Machine-learning estimates for materials that may not exist (not calculations).

At the ML-r2SCAN with hybrid band edges level, an amorphous SiO₂/SiGe₃ stack (remark: a learned potential made the glass; this method failed a lab check) shows an electron barrier of 3.95 eV.

At the ML-r²SCAN level, ErBi on Si(111), with segregated S shows an interface energy of 0.09 J/m².

At the ML-r²SCAN level, Al₄O₁₂Si₃ (C2/m) shows an electronic permittivity by r2SCAN of 2.90.

According to ML-r2SCAN+rVV10 with HSE06 band edges, R-3m Ca2AsI(0001) on Pnma SnSe(100), fit 2 has a valence offset (film less substrate) of -0.65 eV.

At the ML-r2SCAN with HSE06's shift level, amorphous Hf76Y24 oxide (remark: a learned potential made the glass; this method failed a lab check) shows a predicted Tauc gap of 5.49 eV.

According to ML-HSE06, the (21-34) surface of Gd6SO12 (R-3) (from the bulk band edges) has an ionization energy of 5.98 eV.

According to ML-PBEsol, CoNa₂P (310) (Cmcm) has a work function of 2.75 eV.

According to ML-r²SCAN, Be₃Co₅Ge₉Si (P4mm) has a mean linear thermal expansion at 300 K of 10.7 ppm/K.

According to ML-r²SCAN, the (301) surface of Mg2RhPt (I4/mmm) has a work function of 4.26 eV.

At the ML-r2SCAN+D3 level, non-crystalline Se₂₀Si₁₅Te₆₅ (remark: a learned potential made the glass) shows a formation energy of -0.01 eV/atom.

At the ML-r2SCAN+rVV10 level, monolayer GeS on Pb(100) shows a unrelaxed work of separation of 0.42 J/m².

At the ML model of a dielectric-dependent hybrid + SOC level, β-Al0.5In0.25Ga1.25O3/β-AlIn0.25Ga0.75O3 on β-Al2O3(001) (remark: this method failed a lab check) shows an electron barrier from the first layer into the second of 0.38 eV.

At the ML-r2SCAN+rVV10 level, the Ni(111)/TaSi₂(112̄1) interface (remark: this method failed a lab check) shows a work of separation of 4.44 J/m².

According to an ML model of a dielectric-dependent hybrid + SOC, the interface of β-Al₀.₅In₀.₂₅Ga₁.₂₅O₃ with β-Al₀.₅Ga₁.₅O₃, pseudomorphic on β-Al₀.₂₅Ga₁.₇₅O₃(2̄01) (remark: this method failed a lab check) has an electron barrier from the first layer into the second of 0.09 eV.

At the ML-r²SCAN level, amorphous Rh76La16Sc8 oxide (remark: a learned potential made the glass) shows a formation energy of -2.15 eV/atom.

According to ML-r2SCAN+rVV10 with HSE06 band edges, Co₂FeAl(110) (Fm3̄m) on Ag₂SiO₃(001) (P2₁2₁2₁) (remark: this method failed a lab check) has an electron barrier of 0.47 eV.

According to ML-r²SCAN, IrHf in contact with amorphous HfO₂ (remark: a learned potential made the glass) has a unrelaxed work of separation of 3.70 J/m².

According to ML-PBEsol, CoFeGaNiSr₂ (P4/nmm) has a phonon-limited resistivity at 300 K of 44.9 μΩ cm.

According to ML-r2SCAN+rVV10 with HSE06 band edges, Al3Sc(111) on PbF2(111) (fluorite structure) has an electron barrier of 1.86 eV.

At the ML-r2SCAN+rVV10 and HSE06 level, Si₂SnTe₆ (C2/c) shows a static dielectric constant of 14.3.

According to ML-r²SCAN, a pair of Fe_Si and Si_Fe antisite defects in AlFe₄Si₂ (Pnnm) (charge: 0) has an energy to exchange two nearby atoms of 1.36 eV.

According to ML-r2SCAN with HSE06 band edges, LaNi3 on Ge(001) (remark: this method failed a lab check) has an electron barrier of 0.31 eV.

According to ML-r²SCAN, CaFS₃Sr₂ (I4mm) has a predicted band gap of 0.14 eV.

According to ML-r²SCAN, Ir3Si (I4/mcm) has a mean linear thermal expansion at 300 K of 7.0 ppm/K.

According to ML-r²SCAN, K₂LiO₄P (C2/m) has a shear modulus of 23.5 GPa.

According to ML-r²SCAN, Al₂Au₂Nd (P4/nmm) has a phonon-limited resistivity at 300 K of 20.7 μΩ cm.

According to ML-r²SCAN, AcAl₂AmO₆ (P4₂/ncm) (300 K) has an isotopically pure lattice thermal conductivity of 7.4 W/(m K).

According to ML-HSE06, Bi₂Se₃Sr₄Te₄ (100) (Cmme) (from the bulk band edges) has an ionization energy of 4.77 eV.

At the ML-r²SCAN level, BaF₆InK (C2/c) shows a mean electron effective mass of 0.69 m_e.

At the ML-HSE06 level, HfO₆Pd₂ (P3̄1m) shows an electronic permittivity of 7.06.

At the ML-r2SCAN+rVV10 level, non-crystalline 32.5Al₂O₃-25.2SiO₂-21.2MgO-21.2ZrO₂ (mol%) (remark: a learned potential made the glass) shows a formation energy of -3.20 eV/atom.

At the ML-r²SCAN level, La₂Pd₃RuSb₄ (P4̄m2) shows a plasma frequency of 3.20 eV.